Learned estimates of DFT results for materials that may not exist (not first-principles results).

Calculations on Ba2ZnBiAs (space group #36) with ML-r²SCAN and r²SCAN+rVV10 yield an electronic permittivity of 11.2. With ML-HSE, we obtain for TiV3Sn2Ge6Se24 (space group Fdd2) an electronic permittivity of 7.49.